Output of a DFT surrogate for real and hypothetical materials:

[ML-HSE06 + SOC] junction between Ga0.8125Al0.1875N and In0.125Al0.375Ga0.5N, coherently strained to (0001)-oriented GaN (remark: this method failed a lab check): valence band discontinuity ΔEv (positive if higher in Al0.1875Ga0.8125N) = -0.04 eV
[ML-HSE06 + SOC] InAs/In0.5Al0.375Ga0.125As0.875P0.125 on In0.875Al0.125As(001) (remark: this method failed a lab check): valence band discontinuity ΔEv (positive if higher in InAs) = 0.13 eV
[ML-HSE06 + SOC] junction between Al0.3125In0.6875P and Ga0.5In0.5P, coherently strained to (001)-oriented GaAs (remark: this method failed a lab check): valence band discontinuity ΔEv (positive if higher in In0.6875Al0.3125P) = -0.08 eV
[ML-HSE06 + SOC] junction between Ga0.875Al0.125P and In0.3125Al0.6875As0.0625P0.9375, coherently strained to (001)-oriented AlP (remark: this method failed a lab check): valence band discontinuity ΔEv (positive if higher in Al0.125Ga0.875P) = 0.14 eV
[ML-HSE06 + SOC] junction between Al0.25Ga0.75As0.8125P0.1875 and Zn0.875Cd0.125S0.625Te0.375, coherently strained to (110)-oriented In0.9625Ga0.0375P (remark: this method failed a lab check): valence band discontinuity ΔEv (positive if higher in Al0.25Ga0.75As0.8125P0.1875) = 0.42 eV
[ML-HSE06 + SOC] junction between In0.125Ga0.875As0.25Sb0.75 and InAs, coherently strained to (001)-oriented GaAs (remark: this method failed a lab check): valence band discontinuity ΔEv (positive if higher in In0.125Ga0.875As0.25Sb0.75) = 0.63 eV
[ML-HSE06 + SOC] GaAs0.0625Sb0.9375/GaSb on GaP(001) (remark: this method failed a lab check): valence band discontinuity ΔEv (positive if higher in GaAs0.0625Sb0.9375) = -0.02 eV
[ML-HSE06 + SOC] MgS0.5625Se0.4375/Hg0.0625Zn0.9375S0.5625Te0.4375 on GaAs(001) (remark: this method failed a lab check): valence band discontinuity ΔEv (positive if higher in MgS0.5625Se0.4375) = -1.62 eV
[ML-HSE06 + SOC] junction between GaSb0.8125As0.1875 and Zn0.75Hg0.25Te, coherently strained to (001)-oriented In0.25Ga0.75As (remark: this method failed a lab check): valence band discontinuity ΔEv (positive if higher in GaAs0.1875Sb0.8125) = 0.38 eV
[ML-HSE06 + SOC] junction between Ga0.375Al0.625P and Ga0.875Al0.125P, coherently strained to (001)-oriented Al0.5Ga0.5P (remark: this method failed a lab check): valence band discontinuity ΔEv (positive if higher in Al0.625Ga0.375P) = -0.30 eV
[ML-HSE06 + SOC] junction between ZnSe and Sn0.125Si0.875, coherently strained to (110)-oriented Si0.75Ge0.25 (remark: this method failed a lab check): valence band discontinuity ΔEv (positive if higher in ZnSe) = -1.09 eV
[ML-HSE06 + SOC] junction between Al0.4375In0.5625P and Ga0.875In0.125As, coherently strained to (001)-oriented InP (remark: this method failed a lab check): valence band discontinuity ΔEv (positive if higher in In0.5625Al0.4375P) = -0.66 eV
[ML-HSE06 + SOC] junction between GaAs and In0.4375Al0.4375Ga0.125As, coherently strained to (001)-oriented In0.5625Al0.4375As (remark: this method failed a lab check): valence band discontinuity ΔEv (positive if higher in GaAs) = 0.40 eV
[ML-HSE06 + SOC] junction between InSb0.5625P0.4375 and InP, coherently strained to (001)-oriented AlP (remark: this method failed a lab check): valence band discontinuity ΔEv (positive if higher in InP0.4375Sb0.5625) = 1.22 eV
[ML-HSE06 + SOC] junction between GaP0.6875As0.3125 and Ga0.5625Al0.4375As, coherently strained to (001)-oriented InP (remark: this method failed a lab check): valence band discontinuity ΔEv (positive if higher in GaAs0.3125P0.6875) = 0.12 eV
[ML-HSE06 + SOC] junction between Ga0.75Al0.25N and In0.375Al0.1875Ga0.4375N, coherently strained to (0001)-oriented GaN (remark: this method failed a lab check): valence band discontinuity ΔEv (positive if higher in Al0.25Ga0.75N) = -0.43 eV
[ML-HSE06 + SOC] In0.3125Al0.6875As0.3125P0.375Sb0.3125/In0.75Ga0.25As0.0625P0.9375 on InP(001) (remark: this method failed a lab check): valence band discontinuity ΔEv (positive if higher in In0.3125Al0.6875As0.3125P0.375Sb0.3125) = 0.27 eV
[ML-HSE06 + SOC] junction between Ge and Ge0.53125Si0.46875, coherently strained to (110)-oriented In0.25Ga0.75As (remark: this method failed a lab check): valence band discontinuity ΔEv (positive if higher in Ge) = 0.28 eV
[ML-HSE06 + SOC] junction between Cd0.8125Zn0.1875Se and Al0.625In0.375As, coherently strained to (001)-oriented Zn0.125Cd0.875Se (remark: this method failed a lab check): valence band discontinuity ΔEv (positive if higher in Zn0.1875Cd0.8125Se) = -0.66 eV
[ML-HSE06 + SOC] In0.5Al0.0625Ga0.4375As/In0.75Ga0.25P on InP(001) (remark: this method failed a lab check): valence band discontinuity ΔEv (positive if higher in In0.5Al0.0625Ga0.4375As) = 0.32 eV
[ML-HSE06 + SOC] junction between GaSb0.6875As0.3125 and In0.3125Al0.1875Ga0.5P, coherently strained to (001)-oriented Al0.375Ga0.625As (remark: this method failed a lab check): valence band discontinuity ΔEv (positive if higher in GaAs0.3125Sb0.6875) = 1.37 eV
[ML-HSE06 + SOC] junction between AlAs and Al0.3125In0.6875As, coherently strained to (001)-oriented In0.5Al0.5As (remark: this method failed a lab check): valence band discontinuity ΔEv (positive if higher in AlAs) = -0.29 eV
[ML-HSE06 + SOC] junction between In0.25Ga0.75As0.625P0.375 and In0.0625Al0.9375As0.25P0.75, coherently strained to (001)-oriented GaAs (remark: this method failed a lab check): valence band discontinuity ΔEv (positive if higher in In0.25Ga0.75As0.625P0.375) = 0.66 eV
[ML-HSE06 + SOC] In0.0625Ga0.9375As/In0.6875Ga0.3125P on GaAs(001) (remark: this method failed a lab check): valence band discontinuity ΔEv (positive if higher in In0.0625Ga0.9375As) = 0.42 eV